Values estimated by a neural network.

ML-r2SCAN with HSE06's shift run on Ti₀.₁₅Al₀.₀₉Se₀.₇₆ glass (remark: a learned potential made the glass; this method failed a lab check) finished: estimated Tauc gap = 1.49 eV
ML-r2SCAN with HSE06's shift run on silicon zirconium calcium oxynitride glass (Zr/(Si+Zr+Ca) = 0.22, Ca/(Si+Zr+Ca) = 0.16, N/(N+O) = 0.52) (remark: a learned potential made the glass; this method failed a lab check) finished: estimated Tauc gap = 3.76 eV
ML-r2SCAN with HSE06's shift run on silicon aluminum zirconium oxynitride glass (Al/(Si+Al+Zr) = 0.26, Zr/(Si+Al+Zr) = 0.18, N/(N+O) = 0.74) (remark: a learned potential made the glass; this method failed a lab check) finished: estimated Tauc gap = 3.59 eV
ML-r2SCAN with HSE06's shift run on yttrium strontium oxynitride glass (Sr/(Y+Sr) = 0.16, N/(N+O) = 0.48) (remark: a learned potential made the glass; this method failed a lab check) finished: estimated Tauc gap = 2.78 eV
ML-r2SCAN with HSE06's shift run on silicon tantalum aluminum oxynitride glass (Ta/(Si+Ta+Al) = 0.28, Al/(Si+Ta+Al) = 0.11, N/(N+O) = 0.18) (remark: a learned potential made the glass; this method failed a lab check) finished: estimated Tauc gap = 4.21 eV
ML-r2SCAN with HSE06's shift run on Zr₀.₅₄Ga₀.₂Ti₀.₁₅Al₀.₁₁O₁.₈₄₅ glass (remark: a learned potential made the glass; this method failed a lab check) finished: estimated Tauc gap = 4.48 eV
ML-r2SCAN with HSE06's shift run on aluminum lanthanum oxynitride glass (La/(Al+La) = 0.46, N/(N+O) = 0.5) (remark: a learned potential made the glass; this method failed a lab check) finished: estimated Tauc gap = 3.44 eV
ML-r2SCAN with HSE06's shift run on amorphous Fe54Zr38Ta8 oxide (remark: a learned potential made the glass; this method failed a lab check) finished: estimated Tauc gap = 4.20 eV
ML-r2SCAN with HSE06's shift run on amorphous Al83Si11Ti6 oxynitride with 20% N (remark: a learned potential made the glass; this method failed a lab check) finished: estimated Tauc gap = 4.01 eV
ML-r2SCAN with HSE06's shift run on aluminum silicon yttrium oxynitride glass (Si/(Al+Si+Y) = 0.34, Y/(Al+Si+Y) = 0.19, N/(N+O) = 0.08) (remark: a learned potential made the glass; this method failed a lab check) finished: estimated Tauc gap = 5.67 eV
ML-r2SCAN with HSE06's shift run on hafnium silicon aluminum oxynitride glass (Si/(Hf+Si+Al) = 0.18, Al/(Hf+Si+Al) = 0.09, N/(N+O) = 0.48) (remark: a learned potential made the glass; this method failed a lab check) finished: estimated Tauc gap = 3.56 eV
ML-r2SCAN with HSE06's shift run on Sn₀.₇₃Mg₀.₂₇O₁.₇₃ glass (remark: a learned potential made the glass; this method failed a lab check) finished: estimated Tauc gap = 2.56 eV
ML-r2SCAN with HSE06's shift run on In₀.₀₅As₀.₁₂Se₀.₈₃ glass (remark: a learned potential made the glass; this method failed a lab check) finished: estimated Tauc gap = 1.40 eV
ML-r2SCAN with HSE06's shift run on amorphous Ti89Pb11 oxynitride with 83% N (remark: a learned potential made the glass; this method failed a lab check) finished: estimated Tauc gap = 2.61 eV
ML-r2SCAN with HSE06's shift run on amorphous Hf95Pb5 oxide (remark: a learned potential made the glass; this method failed a lab check) finished: estimated Tauc gap = 4.95 eV
ML-r2SCAN with HSE06's shift run on Al₀.₄₃Ge₀.₃₈Si₀.₁₃Zn₀.₀₆O₁.₇₂₅ glass (remark: a learned potential made the glass; this method failed a lab check) finished: estimated Tauc gap = 4.64 eV